Estimates, from a fitted model

For each compound: ML-estimated band gap [eV]; ML-estimated Young's modulus [GPa]
Rb1.54Cu0.59Hf7.41O16: 3.37 190
BaY2Ti3O10: 3.32 210
Dy4Ti(TeO)4: 0.15 73
K3Ta9(WO8)4: 2.35 210
Cu0.06Ho1.94S3: 2.59 100
As0.4CoSb0.6Ti: 0.96 210
Ge0.09Pb0.9Se0.91S0.1: 0.30 61
Hg0.96Sr0.04Cr2O4: 2.12 130
CaEu2Pb2S6O: 1.17 65
Cs2Hg2H2I4F2O: 2.79 15
Zn0.9894Si0.0111Ge0.0111S0.9884: 3.57 90
K9BN4: 1.57 23
Bi0.46Sb1.54Se2.56S0.44: 0.97 41
LiCaN0.99O0.01: 2.19 110
O0.03C0.97: 2.66 310
KTbSe2: 3.02 60
Zr3Ni3Bi4: 0.06 140
MgCd2HgS4: 2.40 47
Rb3Nb2TeS11: 1.97 28
Na4Cd(GeSe3)2: 2.40 36
C4I2PtF8: 2.68 13
Cs1.96K0.04ZrAg2Te4: 1.85 26
Cu3Ta0.75K0.25SSe3: 2.20 50
CaLa1.96Ce0.04S4: 2.64 80